Values estimated by a neural network for possibly hypothetical materials (not calculations).

We ran ML-r2SCAN+rVV10 with HSE06 band edges on substitutional N on the Te site in SnHgAg2Te3S [Cm, no. 8] (remark: further charges may be stable) and found that its (-/0) acceptor level above the valence band is 0.04 eV. We ran ML-r2SCAN with HSE06 band edges on interstitial Fr in FrYC2O6 [C2/c, no. 15] (remark: further charges may be stable) and found that its (-/0) acceptor level above the valence band is 4.93 eV. We ran ML-r2SCAN+rVV10 with HSE06 band edges on a vacancy on the Mg sublattice in AlMg2AgTe4 [I-42m, no. 121] (remark: further charges may be stable) and found that its (-/0) acceptor level above the valence band is 0.63 eV. We ran ML-r2SCAN+rVV10 with HSE06 band edges on O on Se's site in Na3Tm2InSe6 [C2/m] (remark: further charges may be stable; 4f levels left out) and found that its (-/0) acceptor level above the valence band is 2.45 eV. We ran ML-r2SCAN with HSE06 band edges on Mn on Ga's site in GaAs [P63mc] (remark: further charges may be stable) and found that its (-/0) acceptor level above the valence band is 0.18 eV. When interstitial N in Si3N4 [Fd-3m] is calculated with ML-HSE06 (remark: further charges may be stable), the (-/0) acceptor level above the valence band is 2.76 eV. We ran ML-r2SCAN+rVV10 with HSE06 band edges on substitutional Li on the In site in In4MnCdS8 [P-4, no. 81] (remark: further charges may be stable) and found that its (-/0) acceptor level above the valence band is 0.87 eV. When interstitial Sn in Sn2Ba3B6P2O19F4 [P21/c, no. 14] is calculated with ML-HSE06 (remark: further charges may be stable), the (-/0) acceptor level above the valence band is 4.57 eV.